# Values estimated by a neural network for materials that may not exist (not calculations)

ML-r²SCAN+rVV10 with HSE06 band edges run on Mo2GaC(0001)/CaZrO3(010) Schottky contact (remark: this method failed a lab check) finished: p-type barrier height = 3.9 eV
ML-r²SCAN+rVV10 with HSE06 band edges run on Fm-3m Al(111) on Pnma YScO3(001) (remark: this method failed a lab check) finished: p-type barrier height = 4.0 eV
ML-r²SCAN+rVV10 with HSE06 band edges run on ScS(100)/Zr3GeO8(101) Schottky contact (remark: this method failed a lab check) finished: p-type barrier height = 4.8 eV
ML-r²SCAN+rVV10 with HSE06 band edges run on TiSi2(021) [Cmcm]/SrCaSi(100) Schottky contact (remark: this method failed a lab check) finished: p-type barrier height = 0.4 eV
ML-r²SCAN+rVV10 with HSE06 band edges run on Mo3Ga(110)/InS(010) Schottky contact (remark: this method failed a lab check) finished: p-type barrier height = 1.1 eV
ML-r²SCAN+rVV10 with HSE06 band edges run on P63/mcm Zr5Si3(0001) on R-3m CuCrO2(1-102) (remark: this method failed a lab check) finished: p-type barrier height = 1.9 eV
ML-r²SCAN+rVV10 with HSE06 band edges run on R-3c Ti2O3(11-20) on Pnma BeAl2O4(010) (remark: this method failed a lab check) finished: p-type barrier height = 5.0 eV
ML-r²SCAN+rVV10 with HSE06 band edges run on P4/mmm TiAlN2(001) [rock salt (100)] on P-3m1 SrZn2P2(10-11) (remark: this method failed a lab check) finished: p-type barrier height = 1.2 eV
ML-r²SCAN+rVV10 with HSE06 band edges run on Ir(110)/Sr2NI(10-14) Schottky contact (remark: this method failed a lab check) finished: p-type barrier height = 1.6 eV
ML-r²SCAN+rVV10 with HSE06 band edges run on Ti3SiC2(0001)/NaH(100) Schottky contact (remark: this method failed a lab check) finished: p-type barrier height = 4.2 eV
ML-r²SCAN+rVV10 with HSE06 band edges run on Nb5Se4(110)/tetragonal HfO2(100) Schottky contact, coincidence cell 2 (remark: this method failed a lab check) finished: p-type barrier height = 4.1 eV
ML-r²SCAN+rVV10 with HSE06 band edges run on P-3m1 TiSe2(0001) on Immm CsS(011) (remark: this method failed a lab check) finished: p-type barrier height = 0.4 eV
ML-r²SCAN+rVV10 with HSE06 band edges run on P21/c Pt5Se4(001) on Fm-3m RbCl(100) (remark: this method failed a lab check) finished: p-type barrier height = 2.6 eV
ML-r²SCAN+rVV10 with HSE06 band edges run on ScRh3(100)/AlAs(110) Schottky contact (remark: this method failed a lab check) finished: p-type barrier height = 1.1 eV
ML-r²SCAN+rVV10 with HSE06 band edges run on TaB2(10-11)/Ba2SnO4(001) Schottky contact (remark: this method failed a lab check) finished: p-type barrier height = 3.7 eV
ML-r²SCAN+rVV10 with HSE06 band edges run on Zr5Te4(100)/Sr3GaN3(0001) Schottky contact (remark: this method failed a lab check) finished: p-type barrier height = 1.8 eV
ML-r²SCAN+rVV10 with HSE06 band edges run on Zr5Si3(0001)/LiNbO3(11-20) Schottky contact (remark: this method failed a lab check) finished: p-type barrier height = 4.4 eV
ML-r²SCAN+rVV10 with HSE06 band edges run on HfN(100)/KO(110) Schottky contact (remark: this method failed a lab check) finished: p-type barrier height = 3.1 eV
ML-r²SCAN+rVV10 with HSE06 band edges run on R3m NiS(11-20) on R-3m RbLuSe2(10-14) (remark: this method failed a lab check) finished: p-type barrier height = 0.6 eV
ML-r²SCAN+rVV10 with HSE06 band edges run on TbHg(110)/BaTe(100) Schottky contact (remark: this method failed a lab check; 4f levels left out) finished: p-type barrier height = 1.9 eV
ML-r²SCAN+rVV10 with HSE06 band edges run on TaS2(0001)/RbO(001) Schottky contact (remark: this method failed a lab check) finished: p-type barrier height = 0.9 eV
ML-r²SCAN+rVV10 with HSE06 band edges run on IrO2(100)/InGaP2(100) [zincblende (110)] Schottky contact (remark: this method failed a lab check) finished: p-type barrier height = 0.8 eV
ML-r²SCAN+rVV10 with HSE06 band edges run on Y5Ge3(10-10)/cubic HfO2(111) Schottky contact, coincidence cell 2 (remark: this method failed a lab check) finished: p-type barrier height = 4.5 eV
ML-r²SCAN+rVV10 with HSE06 band edges run on HfN(100)/RuGe(100) Schottky contact (remark: this method failed a lab check) finished: p-type barrier height = 0.1 eV